Machine-learning estimates, not calculations

formula & theory & remark & ideal work of separation [J m-2] \\
\hline
Pb (001) in contact with Pd$_{2}$Si (11$\bar{2}$1) & ML-predicted r2SCAN+rVV10 & this method has passed no lab check, and failed one on pairs that react & 1.49 \\
Os (0001) in contact with rutile-type GeO$_{2}$ (101) & ML-predicted r2SCAN+rVV10 & this method failed a lab check: a work of adhesion's change between two substrates & 1.91 \\
cubic Nb$_{3}$Ge (100)/cubic Cu$_{3}$Au (110) & ML-predicted r2SCAN+rVV10 & - & 3.81 \\
Im-3m V(110) on Pm-3m CsPbF3(110) & ML-predicted r2SCAN+rVV10 & this method failed a lab check: work of separation & 1.21 \\
C15 YRh$_{2}$ (100)/hexagonal Ta$_{5}$N$_{6}$ (10$\bar{1}$0) & ML-predicted r2SCAN+rVV10 & - & 4.1 \\
tetragonal CuAl$_{2}$ (101)/hexagonal WB$_{2}$ (0001) & ML-predicted r2SCAN+rVV10 & - & 4.2 \\
Fdd2 Sr3P4(010) on P4/nmm PbBrF(001) & ML-predicted r2SCAN+rVV10 & - & 0.42 \\
cubic ZrB$_{12}$ (110)/cubic Nb$_{3}$Pt (110) & ML-predicted r2SCAN+rVV10 & - & 5.71 \\
MAX-phase Ti$_{2}$GaN (0001)/cubic ZnS (111)B & ML-predicted r2SCAN+rVV10 & this method failed a lab check: work of separation & 3.22 \\
cubic LuS (100)/orthorhombic Zr$_{2}$Se (100) & ML-predicted r2SCAN+rVV10 & - & 1.44 \\
CsCl-type PrCd (100)/tetragonal Sr$_{4}$As$_{2}$O (101) & ML-predicted r2SCAN+rVV10 & this method failed a lab check: work of separation & 1.13 \\
rock-salt KH (100)/tetragonal Cu$_{2}$S (101) & ML-predicted r2SCAN+rVV10 & - & 0.73 \\
tetragonal Sn (100)/tetragonal Mo$_{2}$B (211) & ML-predicted r2SCAN+rVV10 & - & 2.57 \\
cubic SiC$_{2}$N$_{4}$ (100)/tetragonal Sr$_{4}$P$_{2}$O (001) & ML-predicted r2SCAN+rVV10 & - & 0.75 \\
I4/mmm TiH2(101) on P63/mmc Er(10-11) & ML-predicted r2SCAN+rVV10 & - & 2.25 \\
Ba (110) in contact with Ta-terminated TaB$_{2}$ (0001) & ML-predicted r2SCAN+rVV10 & this method has passed no lab check, and failed one on pairs that react & 1.75 \\